# Surrogate-model predictions

Mn2S3O8 (C2/c) | ML-r²SCAN+U and PBEsol+U | intensity of the strongest IR band 1727 km/mol
monoclinic Cd₂Te₈Pd₂Rh₃ (P2/m) | ML-r²SCAN+rVV10 | ε″ (interband, 1.25 eV) 22.3